crystal & functional & unrelaxed work of adhesion [J m-2] \\
\hline
1L tin monoxide supported on rhodium(100) & ML-r²SCAN+rVV10 & 2.68 \\
1L germanium monosulfide supported on PtTe & ML-r²SCAN+rVV10 & 0.35 \\
1L tungsten diselenide supported on hafnium ditelluride & ML-r²SCAN+rVV10 & 0.26 \\
1L molybdenum diselenide supported on niobium disulfide & ML-r²SCAN+rVV10 & 0.36 \\
1L MoSSe (Se side down) supported on ruthenium(0001) & ML-r²SCAN+rVV10 & 1.45 \\
monolayer PdS2 on Au(110) & ML-r²SCAN+rVV10 & 0.85 \\
1L zirconium disulfide supported on silver(111) & ML-r²SCAN+rVV10 & 0.85 \\
1L tin monoxide supported on aluminum(111) & ML-r²SCAN+rVV10 & 0.46 \\
1L MoSSe (Se side down) supported on gold(100) & ML-r²SCAN+rVV10 & 0.73 \\
monolayer ZrS3 on Pd(111) & ML-r²SCAN+rVV10 & 1.81 \\
1L bismuth oxyiodide supported on 1T-TaSe₂ & ML-r²SCAN+rVV10 & 0.24 \\
1L tungsten disulfide supported on nickel monoaluminide (110) & ML-r²SCAN+rVV10 & 0.58 \\
1L palladium diselenide supported on copper(110) & ML-r²SCAN+rVV10 & 1.90 \\
monolayer BiOI on Ag(100) & ML-r²SCAN+rVV10 & 0.50 \\
1L h-BN supported on antimony(0001) & ML-r²SCAN+rVV10 & 0.23 \\
monolayer MoSi2N4 on TaC(100) & ML-r²SCAN+rVV10 & 0.48 \\